# Learned estimates of DFT results for possibly hypothetical materials

(10-10) CuSnVF₆ surface (P-31c), from the bulk band edges by ML-hybrid DFT (HSE06) → valence band maximum below the vacuum level 5.18 eV
Ag₅GaO₄ (I-4) by ML-r²SCAN+U → E_f -0.61 eV atom⁻¹